Surrogate-model predictions

ML-r2SCAN+rVV10 predicts that the LiTl (111) (Pm-3m)/Hf (0001) (P63/mmc) interface has a work of separation of 2.2 J m⁻².
ML-r2SCAN+rVV10 gives I4/mcm Hf2Ge(112) on P63/mmc Ho(0001) a work of separation of 3.1 J m⁻².
ML-r2SCAN+rVV10 gives the V6Si5 (010) (Ibam)/Sc2C (0001) (P-3m1) interface a work of separation of 3.4 J m⁻².
ML-r2SCAN+rVV10 predicts that the Ni3P (101) (I-4)/Ta2Si (112) (I4/mcm) interface has a work of separation of 4.2 J m⁻².